Estimates from a network trained on simulations for known or invented materials (not simulated directly).

ZrSi2P4(11-20) surface (#160) was studied in ML-r2SCAN, where its ionization energy equals 5.14 eV.
Ba3ZnO4(10-10) surface (#166) was studied in ML-r2SCAN, where its ionization energy equals 3.00 eV.
The (10-11) surface of SrBe2As2 (P-3m1) was studied in ML-r2SCAN, where its ionization energy equals 3.60 eV.
Within ML-r²SCAN+rVV10, NaSiScO4(1-11) surface (#2) is found to have an ionization energy of 6.24 eV.
Within ML-r2SCAN, KGeNbO5(010) surface (#2) is found to have an ionization energy of 5.61 eV.
Within ML-r²SCAN+rVV10, LiGeS2(10-3) surface (#2) is found to have an ionization energy of 5.77 eV.
CaFeF5(001) surface (#12) was studied in ML-r2SCAN, where its ionization energy equals 8.06 eV.
CoGaAl2O6(0001) surface (#146) was studied in ML-r2SCAN, where its ionization energy equals 6.09 eV.
Within ML-r2SCAN, Na2LiZn2TaO6(11-1) surface (#12) is found to have an ionization energy of 4.99 eV.
SrGeTe2(001) surface (#123) was studied in ML-r²SCAN+rVV10, where its ionization energy equals 4.68 eV.
InBF4(121) surface (#62) was studied in ML-r2SCAN, where its ionization energy equals 7.16 eV.
Within ML-r2SCAN, the (0001) surface of MgGeO3 (R-3) is found to have an ionization energy of 5.74 eV.
Li4Ca(BO3)2(110) surface (#58) was studied in ML-r2SCAN, where its ionization energy equals 4.77 eV.
The (001) surface of LiIn3P2S2 (P-4m2) was studied in ML-r2SCAN, where its ionization energy equals 5.03 eV.
Within ML-r2SCAN, the (11-20) surface of YZn2AlSe5 (R3m) is found to have an ionization energy of 5.57 eV.
Within ML-r2SCAN, the (100) surface of Sc2Se5 (C2/m) is found to have an ionization energy of 5.62 eV.
Cs2Se(221) surface (#225) was studied in ML-r²SCAN+rVV10, where its ionization energy equals 2.82 eV.
Within ML-r2SCAN, Ra2BiSbO6(111) surface (#225) is found to have an ionization energy of 3.63 eV.
Within ML-r²SCAN+rVV10, KCaP(110) surface (#129) is found to have an ionization energy of 2.85 eV.
Li2MgHfSi4O12(11-1) surface (#13) was studied in ML-r2SCAN, where its ionization energy equals 6.70 eV.
Within ML-r2SCAN, NaIF6(10-11) surface (#148) is found to have an ionization energy of 7.90 eV.
Li3NdN2(110) surface (#206) was studied in ML-r²SCAN+rVV10 (remark: 4f levels left out), where its ionization energy equals 2.68 eV.
Within ML-r2SCAN, Ga7ScO12(11-20) surface (#148) is found to have an ionization energy of 6.83 eV.
CdZnS2(104) surface (#115) was studied in ML-r²SCAN+rVV10, where its ionization energy equals 6.26 eV.